Estimates for ideal, clean interfaces

ML-predicted r²SCAN+rVV10 predicts that Im-3m Ta(110) on R-3m PtCoO2(01-12) has a work of separation W_sep of 4.4 J/m2.
ML-predicted r²SCAN+rVV10 predicts that a rhombohedral PtCoO₂ (011̄2)/monoclinic TaS₃ (102̄) junction has a work of separation W_sep of 0.7 J/m2.
ML-predicted r²SCAN+rVV10 gives the Mg (0001)/GaN (112̄0) interface (remark: this method failed its lab check) a work of separation W_sep of 1.5 J/m2.
ML-predicted r²SCAN+rVV10 gives a cubic Fe₃Al (110)/cubic TbZn (110) junction a work of separation W_sep of 3 J/m2.
ML-predicted r²SCAN+rVV10 predicts that P4/mmm TiAl(001) on Pnma Ru4Si3(001) has a work of separation W_sep of 4.8 J/m2.
ML-predicted r²SCAN+rVV10 predicts that a tetragonal AgTaF₆ (001)/hexagonal GaN (101̄0) junction has a work of separation W_sep of 1 J/m2.
ML-predicted r²SCAN+rVV10 predicts that an orthorhombic WTe₂ (001)/cubic CoGa (111) junction has a work of separation W_sep of 1.5 J/m2.
ML-predicted r²SCAN+rVV10 predicts that P6/mmm YB2(10-11) on Fm-3m PbTe(100) (remark: this method failed a lab check: work of separation) has a work of separation W_sep of 1.4 J/m2.
ML-predicted r²SCAN+rVV10 predicts that a hexagonal PtSb (101̄0)/cubic ScPt (110) junction has a work of separation W_sep of 2.2 J/m2.
ML-predicted r²SCAN+rVV10 predicts that I4/mmm Y2BiO2(001) on I-42d AgAlTe2(101) (remark: this method failed a lab check: work of separation) has a work of separation W_sep of 2 J/m2.
ML-predicted r²SCAN+rVV10 predicts that the La (001)/OsB₂ (110) interface (remark: this method has passed no lab check, and failed one on pairs that react) has a work of separation W_sep of 2.9 J/m2.
ML-predicted r²SCAN+rVV10 predicts that P63/mmc Co(10-10) on Fm-3m Pt(100) has a work of separation W_sep of 4.3 J/m2.